At the ML-r²SCAN level, MgRu<sub>4</sub>Zr<sub>5</sub> (P2/c) shows an average sound velocity of 3.31 km s⁻¹.

At the ML-r²SCAN level, Ni<sub>17</sub>Y<sub>2</sub> (R-3m) shows a largest principal plasma frequency of 3.45 eV.